# Learned estimates of DFT results for known or invented materials (not simulated directly)

an ML model of a dielectric-dependent hybrid+SOC run on β-Al0.75In0.5Ga0.75O3/β-AlIn0.25Ga0.75O3 on β-Ga2O3(010) (remark: this method failed a lab check) finished: electron barrier from β-Al₀.₇₅In₀.₅Ga₀.₇₅O₃ into β-AlIn₀.₂₅Ga₀.₇₅O₃ = 0.67 eV